# Properties predicted by machine learning for known or invented materials (not calculations)

Formula; Space group; Functional; Absorption of a small sphere in water (400 to 700 nm) [μm²/μm³]
nickel lithium telluride Ni3LiTe8; C2/m; ML-r2SCAN+rVV10; 20.7
Sc-Ni-Pd-Ag compound Sc4Ni2PdAg; R-3m; ML-DFT (r2SCAN); 24.4
CoGaP2Te; I-4; ML-DFT (r2SCAN); 7.97
V6MoIr; I4/mmm; ML-DFT (r2SCAN); 9.6